ThZrO4 (space group C2/c) was studied in ML-r2SCAN, where its hole eff. mass equals 2.10 m_0.